Learned estimates of DFT results for materials that may not exist (not simulated directly).

- rhombohedral Au₄PtIrNi₂ (space group R3̄m): ML-r2SCAN plasma frequency 5.09 eV
- Ga₀.₇₇Mg₀.₂₃O₁.₀₅₉N₀.₂₁₇ glass: ML-r2SCAN (remark: a learned potential made the glass) predicted gap with tail states 2.59 eV
- cubic PtMg₃Ca₃Si₂ (space group Pm3̄n): ML-r2SCAN plasma frequency 2.71 eV
- Ir(111) on PtCoO2(11−20) (delafossite structure): ML-r2SCAN+rVV10 (remark: this method failed a lab check) work of separation 2.67 J/m²
- tetragonal TiCd₂O₄ (space group P4₃22): ML-r2SCAN hole mass 2.98 m_e
- hexagonal GaCa₃P₃ (space group P6₃/m), Mn incorporated on the Ga sublattice (MnGa): an ML model of the study of a defect (r2SCAN, against HSE06's band edges) (remark: further charges may be stable) defect's formation energy in mid-gap, under the growth that favours it 0.46 eV
- orthorhombic Zn₂RuY (space group Pnma): ML-HSE06 predicted band gap 0.00 eV
- monoclinic CoNiAgF₆ (space group C2/c): ML-r2SCAN+U (remark: without LO-TO splitting) highest zone-center phonon 500 cm⁻¹
- SrMgLu2O5 (space group P21/c), Mg on Sr's site: ML-DD-RSH-CAM (remark: further charges may be stable) transition level above valence band (+1/0) 1.55 eV
- rhombohedral Cr₂AlMgSe₆ (space group R3): ML-r2SCAN (remark: without LO-TO splitting) highest zone-center phonon 297 cm⁻¹
- IrF₃(011̄2) [R3̄c] with a LiF(100) [Fm3̄m] overlayer: ML-r2SCAN+rVV10 with HSE06 band edges valence offset (film less substrate) -3.05 eV
- orthorhombic As₈Si₁₁ (space group Imm2): ML-r2SCAN shear modulus 37.3 GPa
- Ca3Pd2In9 (space group Immm): ML-r2SCAN phonon-limited resistivity at 300 K 24.3 μΩ cm
- SiC(110) [F4̄3m] with a Ge(110) [Fd3̄m] overlayer: ML-r2SCAN+rVV10 with HSE06 band edges valence offset (film less substrate) 1.79 eV
- ScInN (space group Cmcm): ML-r2SCAN phonon-limited resistivity at 300 K 21.2 μΩ cm
- monoclinic Si₈BHf₆O (space group P2₁/m): ML-r2SCAN predicted band gap 0.00 eV